Surrogate-model predictions for materials that may not exist (not simulated directly):

Calculations on Sr₂Ni₄Sb₄Pd₁₇ [C2/m, monoclinic] with ML-r2SCAN yield an estimated band gap Eg of 0.00 eV.
With ML-r2SCAN, we obtain for Ru₃Si [P6₃22, hexagonal] an estimated band gap Eg of 0.00 eV.